- Ba$_7$La$_3$ (space group Pnma): ML-r2SCAN K$_0$ 11.2 GPa
- Sr0.5Ca0.5HfO3/La0.5Bi0.5GaO3 interface, strained to LaVBr3 (001): an ML model of a dielectric-dependent hybrid + SOC (remark: this method failed a lab check) CBO (second layer relative to the first layer) -1.32 eV
- Rh$_2$Sn/In$_2$AsP(110) interface: ML-r2SCAN with HSE06 band edges (remark: this method failed a lab check) n-type Schottky barrier -0.02 eV
- amorphous tantalum strontium oxide (Sr/(Ta+Sr) = 0.13): ML-r2SCAN (remark: a learned potential made the glass) estimated bandgap energy with band tails included 3.63 eV